Task: estimate the ML-DFT (r2SCAN) result for ScIr on InAlP$_{2}$(001).
Answer: γ$_{int}$ 0.29 J/m²